Estimates for ideal, clean interfaces

rhombohedral LaCuO3(11-20)/C15 YPt2(110) was studied in surrogate r2SCAN+rVV10, where its work of separation equals 3.61 J/m².
Within surrogate r2SCAN+rVV10, rutile RuO2(101)/hexagonal PbI2(0001) (remark: this method failed a lab check: work of separation) is found to have a work of separation of 0.27 J/m².
P63/mmc NbSe2(0001) on P-3m1 NiTe2(0001) was studied in surrogate r2SCAN+rVV10, where its work of separation equals 0.44 J/m².
orthorhombic CrB(111)/tetragonal V3B2(110) was studied in surrogate r2SCAN+rVV10, where its work of separation equals 5.35 J/m².
Sc(0001) in contact with Ca-ended CaTiO3(010) was studied in surrogate r2SCAN+rVV10 (remark: this method failed a lab check: a work of adhesion's change between two substrates), where its work of separation equals 1.77 J/m².
R-3m KErTe2(10-11) on P-3m1 BaMg2Sb2(0001) was studied in surrogate r2SCAN+rVV10, where its work of separation equals 0.39 J/m².
Within surrogate r2SCAN+rVV10, tetragonal Ba2Nb5O9(001)/tetragonal SrHBr(001) (remark: this method failed a lab check: work of separation) is found to have a work of separation of 0.59 J/m².
I4/mmm TiGa3(101) on P-31m Ta2N(10-10) was studied in surrogate r2SCAN+rVV10, where its work of separation equals 3.43 J/m².
Within surrogate r2SCAN+rVV10, Fd-3m ZrW2(100) on Pm-3n Nb3Au(100) is found to have a work of separation of 5.95 J/m².
Within surrogate r2SCAN+rVV10, Cmcm CaAg(001) on Fm-3m NaBr(100) (remark: this method failed a lab check: work of separation) is found to have a work of separation of 0.38 J/m².
Within surrogate r2SCAN+rVV10, post-perovskite CaPtO3(110)/tetragonal ThOSe(001) is found to have a work of separation of 1.35 J/m².
Within surrogate r2SCAN+rVV10, cubic Ir(100)/fcc Pd(111) is found to have a work of separation of 4.7 J/m².
Within surrogate r2SCAN+rVV10, Pmn21 Ag3PS4(100) on F-43m InSb(110) is found to have a work of separation of 0.65 J/m².
Within surrogate r2SCAN+rVV10, hexagonal Ru(10-10)/cubic LaTe(100) is found to have a work of separation of 2.61 J/m².
Within surrogate r2SCAN+rVV10, Co(0001) in contact with ZnAl2O4(001) (remark: this method failed a lab check: a work of adhesion's change between two substrates) is found to have a work of separation of 1.25 J/m².
Within surrogate r2SCAN+rVV10, fcc Ag(111)/cubic Ni3Ge(100) is found to have a work of separation of 3.34 J/m².
Within surrogate r2SCAN+rVV10, hexagonal LaCu2(10-11)/FeB-type ZrGe(001) is found to have a work of separation of 2.07 J/m².
cubic SrTl(110)/monoclinic TiS3(10-1) was studied in surrogate r2SCAN+rVV10 (remark: this method failed a lab check: work of separation), where its work of separation equals 1.41 J/m².
Within surrogate r2SCAN+rVV10, cubic ScAl3(100)/hexagonal PtSb(10-10) is found to have a work of separation of 1.62 J/m².
Within surrogate r2SCAN+rVV10, orthorhombic RuB2(110)/scheelite-type CaZnF4(101) (remark: this method failed a lab check: work of separation) is found to have a work of separation of 1.42 J/m².
Within surrogate r2SCAN+rVV10, Pm-3m VRh3(110) on P-421c Pd4S(100) is found to have a work of separation of 4.33 J/m².
Within surrogate r2SCAN+rVV10, monoclinic MoO2(10-1)/fcc Th(111) is found to have a work of separation of 3.5 J/m².
Within surrogate r2SCAN+rVV10, AlB2-type YbSi2(11-20)/cubic PdCu3(100) is found to have a work of separation of 2.9 J/m².
CsCl-type PrHg(111)/cubic LaRu2(111) was studied in surrogate r2SCAN+rVV10, where its work of separation equals 3.18 J/m².
hexagonal LaGa2(10-11)/tetragonal AgInSe2(110) was studied in surrogate r2SCAN+rVV10 (remark: this method failed a lab check: work of separation), where its work of separation equals 1.34 J/m².
rock-salt NiO(100)/orthorhombic GeSe(100) was studied in surrogate r2SCAN+rVV10, where its work of separation equals 0.73 J/m².
Within surrogate r2SCAN+rVV10, rock-salt ThSe(100)/hexagonal LaCu2(10-11) is found to have a work of separation of 1.33 J/m².
cubic SrTiO3(110)/γ-AgI(110) was studied in surrogate r2SCAN+rVV10, where its work of separation equals 0.38 J/m².
hexagonal CrSb(10-10)/cubic SrZrO3(100) was studied in surrogate r2SCAN+rVV10 (remark: this method failed a lab check: work of separation), where its work of separation equals 0.65 J/m².
Ag(001) in contact with Re-ended ReB2(0001) was studied in surrogate r2SCAN+rVV10 (remark: this method has passed no lab check, and failed one on pairs that react), where its work of separation equals 3.03 J/m².
P63/mmc Hf(0001) on R-3m CdCl2(0001) was studied in surrogate r2SCAN+rVV10 (remark: this method failed a lab check: work of separation), where its work of separation equals 1.81 J/m².
rhombohedral HgIn(10-14)/B27-TiB(001) was studied in surrogate r2SCAN+rVV10, where its work of separation equals 2.43 J/m².